Learned estimates of DFT results for possibly hypothetical materials.

Calculations on Li3EuBr6 (R3) with ML-r²SCAN+rVV10 shifted to the HSE06 gap yield an efficiency of an ideal solar cell 0.5 μm thick by direct absorption of 25.5 %.
With ML-r²SCAN shifted to the HSE06 gap, we obtain for KBeHoTe3 (Cmcm) an efficiency of an ideal solar cell 0.5 μm thick by direct absorption of 17.5 %.
With ML-r²SCAN+rVV10 shifted to the HSE06 gap, we obtain for Na2UNp2Se6 (C2/m) an efficiency of an ideal solar cell 0.5 μm thick by direct absorption of 23.5 %.
Calculations on BaPaF6 (Pc) with ML-r²SCAN shifted to the HSE06 gap yield an efficiency of an ideal solar cell 0.5 μm thick by direct absorption of 0.4 %.
With ML-r²SCAN shifted to the HSE06 gap, we obtain for Na2ZnGeO4 (I-4) an efficiency of an ideal solar cell 0.5 μm thick by direct absorption of 0.0 %.
Calculations on MgVF6 (P-1) with ML-r²SCAN+U shifted to the HSE06 gap yield an efficiency of an ideal solar cell 0.5 μm thick by direct absorption of 0.9 %.
With ML-r²SCAN shifted to the HSE06 gap, we obtain for ZnTaF6 (P-1) an efficiency of an ideal solar cell 0.5 μm thick by direct absorption of 4.0 %.
With ML-r²SCAN+rVV10 shifted to the HSE06 gap, we obtain for Na4Li7CuP4 (P-43m) an efficiency of an ideal solar cell 0.5 μm thick by direct absorption of 21.3 %.